Surrogate-model predictions

Crystal  Functional  Remark  Work of separation [J/m²]
P6_3/mmc Co(10-10)/Im-3m W(100) interface  ML-predicted r2SCAN+rVV10  -  4.73
antifluorite-type Na2O(111)–Au(001) interface  ML-predicted r2SCAN+rVV10  this method failed a lab check: a work of adhesion's change between two substrates  0.74